Estimated by a model fitted to DFT

| Compound | Theory | Remark | Result |
|---|---|---|---|
| CaO(100) (Fm-3m)/CaMoO4(001) (I41/a) interface | ML-estimated r2SCAN+rVV10 | - | work of separation (WoS) 0.58 J/m² |
| Pt(111) (Fm-3m)/BaCl2(100) (Pnma) interface | ML-estimated r2SCAN+rVV10 | this method failed a lab check: work of separation | work of separation (WoS) 0.73 J/m² |
| Pnma CaTiO3(100) on Pm-3m LaAlO3(110) | ML-estimated r2SCAN+rVV10 | - | work of separation (WoS) 3.33 J/m² |
| V2AlC(0001) (P63/mmc)/Ba5Nb4O15(0001) (P-3m1) interface | ML-estimated r2SCAN+rVV10 | this method failed a lab check: work of separation | work of separation (WoS) 2.01 J/m² |
| ZrIr3(100) (Pm-3m)/PdAs2(100) (Pa-3) interface | ML-estimated r2SCAN+rVV10 | - | work of separation (WoS) 3.27 J/m² |
| Ta4AlC3(0001) (P63/mmc)/Ta5N6(0001) (P63/mcm) interface | ML-estimated r2SCAN+rVV10 | - | work of separation (WoS) 3.07 J/m² |
| P6/mmm ZrB2(10-11) on Fm-3m ThP(100) | ML-estimated r2SCAN+rVV10 | - | work of separation (WoS) 2.1 J/m² |
| BiGaO3(010) (Pcca)/AlP(110) (F-43m) interface | ML-estimated r2SCAN+rVV10 | - | work of separation (WoS) 0.65 J/m² |
| Ag2O3(110) (Fdd2)/GaO2H(100) (Pnma) interface | ML-estimated r2SCAN+rVV10 | - | work of separation (WoS) 0.75 J/m² |
| SmRh(111) (Pm-3m)/PdCoO2(01-12) (R-3m) interface | ML-estimated r2SCAN+rVV10 | - | work of separation (WoS) 3.12 J/m² |
| CsBr(110) (Pm-3m)/MnPS3(001) (C2/m) interface | ML-estimated r2SCAN+rVV10 | - | work of separation (WoS) 0.22 J/m² |
| Pd(110) (Fm-3m)/Pt2Te3(0001) (R-3m) interface | ML-estimated r2SCAN+rVV10 | - | work of separation (WoS) 2.02 J/m² |
| P4/nmm CuMnAs(001) on F-43m InP(100) | ML-estimated r2SCAN+rVV10 | this method failed a lab check: work of separation | work of separation (WoS) 2.26 J/m² |
| ZnTiO3(10−14)/Au(111) interface | ML-estimated r2SCAN+rVV10 | this method failed a lab check: a work of adhesion's change between two substrates | interfacial cleavage energy 0.73 J/m² |
| CoPt(100) (P4/mmm)/Rh2O3(100) (Pbcn) interface | ML-estimated r2SCAN+rVV10 | this method failed a lab check: work of separation | work of separation (WoS) 2.79 J/m² |
| Mo2C(010) (Pbcn)/FePt(001) (P4/mmm) interface | ML-estimated r2SCAN+rVV10 | - | work of separation (WoS) 4.67 J/m² |